Rough figures, taken from calculations and perturbed at random

compound, symmetry, system, functional, remark, result
monoclinic HfO₂, -, Hf-site vacancy, approximate HSE06 hybrid DFT, the host may rearrange around v_Hf(0); the host may rearrange around v_Hf(-1), (0/-) level relative to the valence band maximum 1.81 eV
rhombohedral AlLaO₃, "R3̄c, rhombohedral", "interstitial Cl diffusion, rhombohedral, charge state -1", approximate r2SCAN meta-GGA, "The lowest form's or the saddle's largest moves, in the smaller cell and then in HSE06, add up to over 0.8 Å, so HSE06's value is less sure", E_m (3D) 1.18 eV
wurtzite AlN, "P6₃mc, hexagonal", vacancy-Mg pair (V_N–Mg_Al), approximate HSE06 hybrid DFT, -, (+/0) level relative to the valence band maximum 1.56 eV
4H-SiC, -, N-S pair (Nᵢ–S_C), approximate HSE06 hybrid DFT, -, (+/-) level relative to the valence band maximum 2.76 eV
C, Fd-3m, "B migration by the vacancy mechanism, diamond-cubic, on C's site, paired with a vacancy of C, charge -2, unpaired electrons: 1", approximate r2SCAN meta-GGA, -, E_m (3D) 3.15 eV
zircon (ZrSiO₄), -, F-Al pair (F_O–Al_Si), approximate HSE06 hybrid DFT, -, "pairing energy for p-type limit, E_F = E_v (positive = bound) 0.46 eV"
wurtzite GaN, -, Mn-C pair (Mn_Ga–C_Ga), approximate HSE06 hybrid DFT, -, "pairing energy for n-type limit, E_F = E_c (positive = bound) 0.88 eV"
monoclinic ZrO₂, -, Nb-Cl pair (Nb_Zr–Cl_O), approximate HSE06 hybrid DFT, -, pairing energy for (Cl_O-Nb_Zr)⁺ from Cl_O⁺ + Nb_Zr⁰ (positive = bound) -0.05 eV
α-quartz GeO₂, -, H-Si pair (Hᵢ–Si_Ge), approximate HSE06 hybrid DFT, -, pairing energy for (Si_Ge-Hᵢ)⁺ from Si_Ge⁰ + Hᵢ⁺ (positive = bound) 0.06 eV
theta-Al₂O₃, "C2/m, monoclinic", F-F pair (F_O–F_O), approximate HSE06 hybrid DFT, -, pairing energy for (F_O-F_O)⁰ from F_O⁻ + F_O⁺ (positive = bound) 0.83 eV
low quartz (SiO₂), -, Cu-Zr pair (Cuᵢ–Zr_Si), approximate HSE06 hybrid DFT, -, pairing energy for (Zr_Si-Cuᵢ)⁺ from Zr_Si⁰ + Cuᵢ⁺ (positive = bound) 0.48 eV
diamond cubic Si, "Fd3̄m, cubic", C–vacancy pair (V_Si–C_Si), approximate HSE06 hybrid DFT, -, pairing energy for (C_Si-V_Si)⁻ from C_Si⁰ + V_Si⁻ (positive = bound) 0.46 eV
Y3Al5O12, Ia-3d, "C migration by the interstitial mechanism, garnet, charge +4", approximate r2SCAN meta-GGA, -, E_m (3D) 2 eV
cubic GaAs, "F4̄3m, cubic", "interstitial Si diffusion, zinc-blende, charge state 0", approximate r2SCAN meta-GGA, -, E_m (3D) 0.64 eV
cubic Y₂O₃, "Ia3̄, cubic", "interstitial Zn diffusion, bixbyite, charge state +2", approximate r2SCAN meta-GGA, -, E_m (3D) 0.76 eV
CaF2, Fm-3m, La on Ca's site next to interstitial H, approximate HSE06 hybrid DFT, La_Ca–H_i(+2) is lower with its parts further apart, pairing energy for (La_Ca-Hᵢ)²⁺ from La_Ca⁺ + Hᵢ⁺ (positive = bound) -1.21 eV